{"compound": "O1 S3 Zr2", "space_group": "Immm, no. 71", "system": "Al at the Zr position", "method": "ML-HSE", "remark": "further charges may be stable", "transition level above valence band (0/-1) [eV]": 0.2}
{"compound": "As1 Ge1 Ir2 Sr1", "space_group": "I4mm, no. 107", "method": "ML-r²SCAN", "predicted band gap [eV]": 0.0}
{"compound": "Ba1 S2 Sr1", "space_group": "R-3m, no. 166", "method": "ML-HSE", "predicted band gap [eV]": 3.2}
{"compound": "B1 Ba1 Li1 O3", "space_group": "R3c, no. 161", "method": "ML-HSE", "remark": "without LO-TO splitting", "top optical phonon [cm-1]": 1275}
{"compound": "Cd1 Mg1 S2", "space_group": "I-42d, no. 122", "system": "neutral Mg-site vacancy, magnesium-rich environment", "method": "ML-r²SCAN+rVV10", "defect formation energy [eV]": 6.3}
{"compound": "glassy S62Ge18Ga9Se7Sb4", "method": "an ML model of a learned potential", "density [g/cm³]": 2.9}
{"compound": "glassy Te44Ga38Ge13As5", "method": "ML-r²SCAN with HSE06's shift", "remark": "a learned potential made the glass; this method failed a lab check", "predicted Tauc gap [eV]": 0.9}
{"compound": "Be1 Mg1 S2", "space_group": "I-42d, no. 122", "method": "ML-HSE", "electronic permittivity": 4.3}
{"compound": "Pa2 Po1 S7", "space_group": "R-3m, no. 166", "method": "ML-r²SCAN", "hole mass [m_e]": 0.9}
{"compound": "Ag2 In2 S1 Se1 Te2", "space_group": "I212121, no. 24", "method": "ML-r²SCAN+rVV10", "energy of formation [eV/atom]": -0.4}
{"compound": "SnS2 monolayer contacted by Cu3Au(111)", "method": "ML-r²SCAN+rVV10", "unrelaxed work of separation [J/m²]": 1.3}
{"compound": "V-doped Al at 600 K", "method": "ML-r²SCAN", "free energy of segregation to grain boundaries [eV]": -0.2}
{"compound": "Ga1 Mg2 N4 Sb1", "space_group": "Pmn21, no. 31", "system": "Fe at the Mg position", "method": "ML-HSE", "remark": "further charges may be stable", "transition level above valence band (+1/0) [eV]": 2.0}
{"compound": "O4 W1 Zr1", "space_group": "C2/m, no. 12", "method": "ML-r²SCAN+U and HSE06", "static permittivity": 24}
{"compound": "Cl4 Sc2 Te1", "space_group": "Cmmm, no. 65", "method": "ML-r²SCAN+U", "hole mass [m_e]": 0.8}
{"compound": "Ca1 Lu2 S6 Zr1", "space_group": "C2/c, no. 15", "system": "La at the Ca position, growth conditions most conducive to defect formation", "method": "ML-r²SCAN with HSE06 band edges", "remark": "further charges may be stable", "formation energy with Fermi level in mid gap [eV]": -0.6}
{"compound": "amorphous Fe80B13Zr7", "method": "ML-r²SCAN", "remark": "a learned potential made the glass; the modulus is about 15% above a fully relaxed glass's", "Young's modulus [GPa]": 147}
{"compound": "glassy Sc2O3-SiO2-Ta2O5 (molar ratio 36.1:61.1:2.8)", "method": "ML-r²SCAN", "remark": "a learned potential made the glass", "formation energy [eV/atom]": -3.3}
{"compound": "amorphous SiO2/HfO2 stack with an oxide layer whose cations are 75% zirconium and 25% phosphorus", "method": "ML-r²SCAN", "remark": "a learned potential made the glass; this method failed a lab check; the HfO2 is largely crystalline", "threshold shift [V]": -0.18}
{"compound": "orthorhombic Ga(001) on tetragonal K2MgH4(001), fit 2", "method": "ML-r²SCAN+rVV10 with HSE06 band edges", "remark": "this method failed a lab check", "electron barrier [eV]": 1.8}
{"compound": "Ga3PSe6", "space_group": "P-1", "system": "(001) surface", "method": "ML-r²SCAN+rVV10", "surface energy [J/m2]": 0.1}
{"compound": "Al2Cu", "space_group": "P-3m1", "system": "(01-11) surface", "method": "ML-r²SCAN", "work function [eV]": 4.3}
{"compound": "MgSi2", "space_group": "R-3m", "system": "Si migration by the interstitial mechanism, path: the easiest", "method": "ML-r²SCAN on a learned potential's paths", "migration barrier [eV]": 0.2}
{"compound": "Co5 Cu2 Ni1 O10 Ru1", "space_group": "P-1, no. 2", "method": "ML-HSE", "electronic permittivity": 5.6}
{"compound": "Ge6 La3 N11", "space_group": "Pca21, no. 29", "system": "(010) facet, from the bulk band edges", "method": "ML-HSE", "ionization energy [eV]": 4.9}
{"compound": "CuGaCr4Se8", "space_group": "F-43m", "method": "ML-r²SCAN", "bulk modulus [GPa]": 77}
{"compound": "A15 W", "system": "dilute Ba solute", "method": "ML-r²SCAN", "heat of solution from its element [eV]": 7.4}
{"compound": "MnPtIrO6", "space_group": "P-31c", "method": "ML-HSE", "predicted band gap [eV]": 0.1}
{"compound": "Fe8 Ir7 Li1 Nb3 Pt1", "space_group": "Fm-3m, no. 225", "system": "(111) facet", "method": "ML-RPBE", "adsorption energy of S by RPBE [eV]": -2.4}
{"compound": "bilayer MnAs2F12", "method": "ML-r²SCAN+rVV10", "remark": "this method failed a lab check", "work of separation [J/m²]": 0.24}
{"compound": "glassy SiO2-Al2O3-Ta2O5 (molar ratio 74.2:13.8:11.9)", "method": "ML-r²SCAN", "remark": "a learned potential made the glass", "formation energy [eV/atom]": -2.9}
{"compound": "Ge1 Na2 O4 Rb2", "space_group": "P-1, no. 2", "system": "(001) facet, from the bulk band edges", "method": "ML-r²SCAN", "ionization energy [eV]": 3.2}